According to ML-r²SCAN+rVV10, the (2 1 1) surface of Y4As3 [I-43d] has a directionally averaged tensile surface stress of 0.84 N/m.
According to ML-DFT-r2SCAN, the (0 0 1) surface of Pr9Sb5O5 [P4/n] has a directionally averaged tensile surface stress of 0.29 N/m.
At the ML-DFT-r2SCAN level, the (151) surface of HfZr3N4 [Cmmm] shows a directionally averaged tensile surface stress of 3.60 N/m.
According to ML-DFT-r2SCAN, the (1 1 0) surface of Ba5Pt4Ga [P4/mmm] has a directionally averaged tensile surface stress of 0.86 N/m.
According to ML-DFT-r2SCAN, the (0 1 1) surface of MoMn2 [Immm] has a directionally averaged tensile surface stress of 0.81 N/m.
According to ML-r²SCAN+U, the (10-10) surface of NiGeTeO6 [P-31c] has a directionally averaged tensile surface stress of -0.17 N/m.
According to ML-DFT-r2SCAN, the (10-10) surface of Pd6Bi [R-3] has a directionally averaged tensile surface stress of 1.66 N/m.
According to ML-DFT-r2SCAN, the (110) surface of ZrCaSn3 [Cmce] has a directionally averaged tensile surface stress of 1.04 N/m.
According to ML-DFT-r2SCAN, the (11-20) surface of Pr3ErO6 [R-3] has a directionally averaged tensile surface stress of 0.28 N/m.
At the ML-r²SCAN+rVV10 level, the (1 0 6) surface of HgBeS2 [I-42d] shows a directionally averaged tensile surface stress of 0.02 N/m.
At the ML-DFT-r2SCAN level, the (001) surface of Sr2ScCrSbO3 [P4/nmm] shows a directionally averaged tensile surface stress of 0.97 N/m.
At the ML-DFT-r2SCAN level, the (0 0 1) surface of CuPdTe [Pnma] shows a directionally averaged tensile surface stress of 0.86 N/m.
According to ML-r²SCAN+rVV10, the (21-31) surface of LaCo2Zn3 [P6/mmm] has a directionally averaged tensile surface stress of 1.03 N/m.
According to ML-DFT-r2SCAN, the (1 0 -1) surface of MgTi5N6 [C2/m] has a directionally averaged tensile surface stress of 3.88 N/m.
At the ML-DFT-r2SCAN level, the (10-10) surface of CaAgSc [P-62m] shows a directionally averaged tensile surface stress of 0.38 N/m.
According to ML-r²SCAN+U, the (10-10) surface of Rb14Cu2O9 [P-3] has a directionally averaged tensile surface stress of 0.29 N/m.
At the ML-r²SCAN+U level, the (101) surface of SrFeSi2O6 [I4/m] shows a directionally averaged tensile surface stress of -0.50 N/m.
At the ML-DFT-r2SCAN level, the (310) surface of Ca4InSe5 [I4/m] shows a directionally averaged tensile surface stress of 1.01 N/m.
According to ML-DFT-r2SCAN, the (0 0 1) surface of Ti2MoC3 [Pnma] has a directionally averaged tensile surface stress of 2.51 N/m.
At the ML-DFT-r2SCAN level, the (1 1 0) surface of Mg3Ga5 [P4/mmm] shows a directionally averaged tensile surface stress of 1.31 N/m.
At the ML-DFT-r2SCAN level, the (1 0 5) surface of Ca4MgSe5 [Immm] shows a directionally averaged tensile surface stress of 1.02 N/m.
According to ML-r²SCAN+rVV10, the (1 1 0) surface of Mg2Zn3SeS4 [I-4m2] has a directionally averaged tensile surface stress of 0.23 N/m.
At the ML-DFT-r2SCAN level, the (0001) surface of zinc metasilicate (ZnSiO3) [R3m] shows a directionally averaged tensile surface stress of -1.84 N/m.
At the ML-DFT-r2SCAN level, the (1 3 1) surface of SrNbVO6 [C2/m] shows a directionally averaged tensile surface stress of 0.92 N/m.
At the ML-r²SCAN+U level, the (100) surface of Al3FeRu7 [P21] shows a directionally averaged tensile surface stress of 2.26 N/m.
According to ML-DFT-r2SCAN, the (1 0 1) surface of SrCoPF [P4/nmm] has a directionally averaged tensile surface stress of 0.61 N/m.
At the ML-r²SCAN+U level, the (2 0 -1) surface of Ba4SrMn2O9 [Pm] shows a directionally averaged tensile surface stress of 0.65 N/m.
At the ML-DFT-r2SCAN level, the (1 2 0) surface of copper sulfate (CuSO4) [P21/m] shows a directionally averaged tensile surface stress of 0.31 N/m.
According to ML-DFT-r2SCAN, the (0001) surface of Sr4Ta2O9 [P63/m] has a directionally averaged tensile surface stress of -0.42 N/m.
According to ML-DFT-r2SCAN, the (001) surface of SrLuCuS3 [Cmcm] has a directionally averaged tensile surface stress of -0.09 N/m.
At the ML-r²SCAN+rVV10 level, the (2 0 -1) surface of AgCuSeTe3 [C2/m] shows a directionally averaged tensile surface stress of 0.31 N/m.
According to ML-r²SCAN+rVV10, the (010) surface of TaTe5 [Cmcm] has a directionally averaged tensile surface stress of -0.06 N/m.